Provenance: each value below was estimated by a machine-learned model emulating the named method, and none was calculated or measured. Some random noise has been added.

When Ta(110) deposited over an amount of C equivalent to 0.44 ML on δ-MoN-type MoN(10-10) (remark: not checked against measurements) is treated with surrogate r2SCAN, the work of separation (relaxed separated slabs minus the joined interface, per unit area, with the impurity on its preferred side) is 2.2 J/m².
Turning to an interface holding 0.17 ML of F between Rh(111) and PtCoO2(01-12) (delafossite structure) (remark: not checked against measurements), the surrogate r2SCAN interfacial work of separation (both surfaces relaxed, impurity retained by the one that binds it more strongly) amounts to 1.88 J/m2.
The relaxed separation energy per unit area for the interface between Au(001) and SnO2(100) (rutile structure) containing S at 5.5 atoms per nm² (remark: not checked against measurements), according to surrogate r2SCAN, is 0.15 J/m2.
The short answer is that the surrogate r2SCAN+rVV10 work of separation for the interface between W(110) and Sr-ended SrVO3(001) (cubic perovskite structure) containing an amount of N equivalent to 0.75 ML (remark: this method has passed no lab check, and failed one on pairs that react) is 1.5 J/m².
Estimated work of separation for Ag(001) deposited over 1.1e15 O atoms per square centimetre on WSi2(001) (molybdenum disilicide structure) (remark: not checked against measurements) (surrogate r2SCAN): 0.2 J/m2.
Checked the surrogate r2SCAN+rVV10 relaxed separation energy per unit area for WSi2(110) (molybdenum disilicide structure) covered first with an amount of B equivalent to 1.08 ML and then with Pb(001) (remark: this method has passed no lab check, and failed one on pairs that react) and got about 1.2 J/m2.
In this work, the relaxed work of adhesion for an overlayer of Ag(111) on C-ended tungsten carbide-type WC(0001) with 7.8e14 atoms/cm² of C at the buried interface (remark: not checked against measurements) at the surrogate r2SCAN level is 0.52 J/m2.
Here the work of separation for Sn(100) deposited over 10.0 atoms/nm² of C on niobium monoxide-type NbO(110) (remark: not checked against measurements) is given by surrogate r2SCAN as about 0.7 J/m2.
The predicted interfacial work of separation (both surfaces relaxed, impurity retained by the one that binds it more strongly) for Rh(001) on corundum-type Al2O3(0001) with C impurities at 6.1e14 cm⁻² where the two meet (remark: not checked against measurements), using surrogate r2SCAN, is 0.93 J/m2.
Estimated film-substrate work of separation (including relaxation, with the impurity remaining on the surface where it is more stable) for the Cu(111)/B-ended rhenium diboride-type ReB2(0001) junction incorporating 7.9e14 atoms/cm² of Ti (remark: this method has passed no lab check, and failed one on pairs that react) (surrogate r2SCAN+rVV10): about 3.2 J/m².
The value we adopt for the surrogate r2SCAN+rVV10 relaxed work of separation (impurity left on the energetically preferred surface) of the Mo(110)/TaN(001) (rock salt structure) boundary decorated with an amount of B equivalent to 0.64 ML (remark: this method has passed no lab check, and failed one on pairs that react) is 4.1 J/m².
Checked the surrogate r2SCAN relaxed interfacial work of separation for Ru(0001) in contact with RuO2(110) (rutile structure) across an interface containing F impurities at 1.2e15 cm⁻² (remark: not checked against measurements) and got 0.37 J/m².
Using surrogate r2SCAN+rVV10, we find that the work of separation (relaxed separated slabs minus the joined interface, per unit area, with the impurity on its preferred side) for V(110) on fluorite-type PbF2(111) with Cr at a dose of 1.0e15 cm^-2 where the two meet (remark: this method failed a lab check: a work of adhesion's change between two substrates) is about 1.69 J/m².
The surrogate r2SCAN+rVV10 result for the relaxed interfacial work of separation of the Cu(001)/TiO2-ended cubic perovskite-type BaTiO3(001) junction incorporating O at a dose of 1.1e15 cm^-2 (remark: this method failed a lab check: a work of adhesion's change between two substrates) is about 0.7 J/m².
Note on Ni(001) bonded to ZrO2(101) (tetragonal zirconia structure) with Cl at a coverage of 1/2 ML in between (remark: not checked against measurements): separation energy per unit area (after relaxation, impurity kept on the side that minimizes the energy) with surrogate r2SCAN is 0.0 J/m².
